ML estimates for possibly hypothetical materials

With ML-GGA-PBEsol, we obtain for YPd₄Zn₈ (110) in I4/mmm, no. 139 a WF of 4.2 eV.

Calculations on ErCo₂B₂C in P3̄1m, no. 162 with ML-r2SCAN meta-GGA yield a plasma energy ħω_p of 2.9 eV.

Calculations on Be₃Al₂Si₃ (100) in Pnma, no. 62 with ML-r2SCAN meta-GGA yield a WF of 4.5 eV.

Calculations on Pd₂Ag₅ in C2/m, no. 12 with ML-r2SCAN meta-GGA yield a resistivity ρ at 300 K of 2.4 uOhm cm.

Calculations on TiMoRuO₈ in P1̄, no. 2 with ML-HSE06 hybrid DFT yield an ion-clamped dielectric constant of 6.3.

With ML-HSE06 + SOC, we obtain for the In₀.₅₆₂₅Al₀.₀₆₂₅Ga₀.₃₇₅As/AlAsSb (Sb fraction 0.3125) heterojunction (substrate: InP(001)) (remark: this method failed a lab check) a conduction band lineup (second layer measured from the first layer) of 0.7 eV.

Calculations on mercuric molybdate in C2/c, no. 15 with ML-r2SCAN meta-GGA yield a m_h of 1.8 m_e.

Calculations on Ga9FeO20 in P-1 with ML-r²SCAN+U+rVV10 yield a m_h of 6 m_e.

Calculations on Mg3Zr16ZnPd4 in P3m1 with ML-r2SCAN meta-GGA yield a resistivity ρ at 300 K of 136 uOhm cm.

With ML-r2SCAN meta-GGA, we obtain for Zr₄CN (211) in Amm2, no. 38 a surface energy σ of 2.0 J/m^2.

Calculations on Ca4Tl4V2CrCu2I18 in P21/c with ML-HSE06 hybrid DFT yield an estimated bandgap energy of 2.2 eV.

With ML-r²SCAN+rVV10, we obtain for Ag₂BaSnSe₄(010) [I222] grown on Zn₃P₂(001) [P4₂/nmc] (remark: this method failed a lab check) a work of interfacial separation of 0.6 J/m^2.

Calculations on a Nb_Hf center in hafnon (hafnium orthosilicate) with ML-HSE06 hybrid DFT (remark: further charges may be stable) yield a charge-state transition level (+1/0) referenced to the VBM of 3.6 eV.

With ML-r²SCAN+D3, we obtain for glassy As₂₇S₇₃ (remark: a learned potential made the glass) an estimated bandgap energy with band tails omitted of 2.2 eV.

Calculations on Pm-3m SrMg(100) on F-43m AlP(110) with ML-r²SCAN+rVV10 with HSE06 band edges (remark: this method failed a lab check) yield an n-type barrier height of 0.5 eV.

Calculations on Ca₂ErO₃ (101̄2) in P3̄m1, no. 164 with ML-r2SCAN meta-GGA yield a WF of 2.9 eV.

With ML-r²SCAN+rVV10, we obtain for KTlB₂Br₈ in R3̄, no. 148 an electron effective mass m* of 1.5 m_e.

With ML-r²SCAN+rVV10, we obtain for Ca₂V₂O₇(101) [P1̄] grown on GeAsSe(001) [Pnna] (remark: this method failed a lab check) a work of interfacial separation of 0.3 J/m^2.

Calculations on amorphous SiO2/HfO2 with an oxide layer of Ta, at 3.6×10¹⁴ cations/cm² with ML-r2SCAN meta-GGA (remark: a learned potential made the glass; this method failed a lab check; the HfO2 is largely crystalline) yield a threshold-voltage change (ΔV_TH) of -0.22 V.

Calculations on Na₅AuO₄ (100) in C2/m, no. 12 with ML-r2SCAN meta-GGA yield an IP of 2.9 eV.

With ML-r²SCAN with HSE06's shift, we obtain for glassy Si₀.₆₃B₀.₁₉La₀.₁₂Zr₀.₀₆O₁.₈₄₅ (remark: a learned potential made the glass; this method failed a lab check) an estimated Tauc gap of 6.3 eV.

Calculations on Sr4Cu2Ni2MoN13 in P42/mnm with ML-r2SCAN meta-GGA yield an estimated bandgap energy of 0.0 eV.

Calculations on C₁₈H₂₆N₂O₁₀P₂ in P1̄, no. 2 with ML-r²SCAN+rVV10 yield an estimated bandgap energy of 3.2 eV.

With ML-r2SCAN meta-GGA, we obtain for V₉InSn₂ (011̄3) in P3̄c1, no. 165 a WF of 4.2 eV.